Estimates, from a fitted model

# ML-estimated volume per atom [Å³]; ML-estimated bulk modulus K [GPa]; ML-estimated formation enthalpy per atom [eV/atom]; ML-estimated highest phonon frequency [wavenumbers]; ML-estimated Debye temperature [kelvin]
HgAs₂H₄C₂S₄ [P2₁/c] = 17.8 10.9 0.01 2298 166
MnInGe = 18.4 61 -0.11 223 265
CuCr0.5Ba0.5O2 = 14.3 82 -1.89 703 323
CsZnI₃ [P6₃/mmc] = 42 11.0 -1.22 190 103
Ba₅CoRu₂O₁₁ = 15.2 100 -2.33 727 321
Br7Fe3B8 [P6/mmm] = 18.6 27.5 -0.44 1030 247
RbCdGeP₂ [P-1] = 26 33.7 -0.37 365 233
La₆MoO₁₂ = 15.8 120 -3.45 732 380
GeN = 13.8 84 -0.18 772 433
Rb₆H₃STe₂ [C2/c] = 33 14.3 -0.92 1238 142
MoW₂O₇ = 12.0 206 -2.08 846 443
CeSn₂ = 27 59 -0.68 167 214
Cs₂Ba₂CaIrO₈ = 17.7 68 -2.11 721 261
MgRhH4O2F5 [Imma] = 9.9 45.7 -1.97 2290 405
Cu₆PSe₅Cl [F-43m] = 19.3 65 -0.29 406 230
Na5Pd2Ag4 [Pbam] = 21 37.2 -0.11 210 199
Ag₂ZnCuSi₂F₁₄ = 12.6 44.1 -2.62 868 298
CuRh₃Pd = 13.7 213 -0.01 249 379
ZnCu₃N [Pm-3m] = 11.7 128 0.06 510 301
Ba3H6O18P6Sc2 = 13.3 46.0 -2.52 1857 364
Lu₂Al₈Co₀.₉₄Ge₀.₀₆ = 17.5 96 -0.43 366 439
CaSnF = 22 46.4 -2.28 340 264
cesium tetrafluoroaurate = 20 17.7 -1.88 570 138
Mg₃Sb₁.₄₉₂₅Al₀.₂₄₈₇Bi₀.₂₄₈₇Te₀.₀₁ = 25 44.4 -0.45 292 232
Li4Be3P3BrO12 = 11.3 77 -2.75 1177 591
C12H20N14Ga = 10.4 11.6 0.09 3468 284
LiNaO₇V₂Zn = 12.7 56 -2.31 941 415
CdH10C3SO2F2 = 10.1 14.7 -0.72 3001 253
Ba₂CuP₃O₉ = 15.0 53 -2.72 1195 334
As22Ba13Ge6Sn8 = 30 41.6 -0.74 259 215
Ca₃Si₄O₃N₁₈K₄ = 14.4 54 -0.93 1621 446
Mg3In = 23 40.2 -0.12 249 280